Estimates for ideal, clean interfaces

surrogate r²SCAN+rVV10 predicts that R-3m Bi2Te2Se(0001) on Fm-3m CeO2(111) has a work of separation of 0.32 J m⁻².

surrogate r²SCAN+rVV10 predicts that the orthorhombic Mo2C (101)/tetragonal TaTe4 (110) interface has a work of separation of 2.1 J m⁻².